Estimates, from a fitted model

# ML-estimated Debye characteristic temperature [K]; ML-estimated volume modulus [GPa]; ML-estimated enthalpy of formation from the elements [eV/atom]; ML-estimated average volume per atom [Å³]; ML-estimated room-temperature thermal conductivity [W/(m K)]
SrPtTl2 160 57 -0.52 25.1 19.5
NiOs 410 292 0.08 12.47 66
Zn3BIr 320 138 -0.21 13.19 15.5
CeBi3Ni 160 64 -0.50 26.2 5.5
Ba3NiRhS6 250 54 -1.51 23.9 0.85
Te2Au0.6Al0.4I 130 22.8 -0.25 33.7 0.69
Y3Cu 210 46.4 -0.16 27.7 1.25
Ba0.8633La0.0267Ir4P12 390 163 -0.75 16.34 7.9